## ML PtS₂/Os(101̄0)
ML-r2SCAN+rVV10 results
unrelaxed work of separation: 2.99 J/m²

## monolayer MoSe2 on Pd(110)
ML-r2SCAN+rVV10 results
unrelaxed work of separation: 1.47 J/m²

## ML α-In₂Se₃ (tetrahedral In down)/IrTe₂
ML-r2SCAN+rVV10 results
unrelaxed work of separation: 0.28 J/m²

## monolayer ZrNCl on Zn(10-10)
ML-r2SCAN+rVV10 results
unrelaxed work of separation: 0.29 J/m²

## ML PdS₂/Co(101̄0)
ML-r2SCAN+rVV10 results
unrelaxed work of separation: 2.86 J/m²

## ML GaS/NbN(100)
ML-r2SCAN+rVV10 results
unrelaxed work of separation: 1.12 J/m²

## monolayer ZrS2 on VN(100)
ML-r2SCAN+rVV10 results
unrelaxed work of separation: 0.86 J/m²

## ML PtSe₂/Os(0001)
ML-r2SCAN+rVV10 results
unrelaxed work of separation: 1.75 J/m²

## ML BiOI/Sn(100)
ML-r2SCAN+rVV10 results
unrelaxed work of separation: 0.30 J/m²

## ML PtS₂/TaS₂
ML-r2SCAN+rVV10 results
unrelaxed work of separation: 0.29 J/m²

## ML WSi₂N₄/Ca₂N
ML-r2SCAN+rVV10 results
unrelaxed work of separation: 0.77 J/m²

## ML BiOI/RuAl(110)
ML-r2SCAN+rVV10 results
unrelaxed work of separation: 0.70 J/m²

## ML α-In₂Se₃ (tetrahedral In down)/AuAl₂(111)
ML-r2SCAN+rVV10 results
unrelaxed work of separation: 0.49 J/m²

## monolayer WSSe (Se side down) on ZrC(100)
ML-r2SCAN+rVV10 results
unrelaxed work of separation: 0.48 J/m²

## ML HfSe₂/TiN(100)
ML-r2SCAN+rVV10 results
unrelaxed work of separation: 0.90 J/m²

## ML ZrNCl/ZrTe₂
ML-r2SCAN+rVV10 results
unrelaxed work of separation: 0.21 J/m²